Properties predicted by machine learning (not simulated directly).

amorphous Hf56P23Ti21 oxide
functional: ML-r²SCAN with HSE06's shift
remark: a learned potential made the glass; this method failed a lab check
estimated optical band gap (Tauc): 4.35 eV

NiP(BO3)2 [P-1, triclinic]
functional: ML-r²SCAN+U
hole eff. mass: 5.6 mₑ